Learned estimates of DFT results for known or invented materials (not simulated directly).

ML-DFT-r2SCAN run on Ca2IrPdCu4 (space group Amm2) finished: real part of the relative permittivity at 633 nm = -4.1
ML-DFT-r2SCAN run on TlPb2LaGeSe4S (space group R3m) finished: magnetization M = 0.000 Bohr magnetons per atom
ML-r2SCAN+rVV10 run on C2H6Rb3O8P (space group P-1) finished: mean atomic volume = 12.4 Å3/atom
ML-r2SCAN+rVV10 run on Y4As3Te (space group P63/mmc) finished: solar absorptance α_s (opaque) = 63.0 %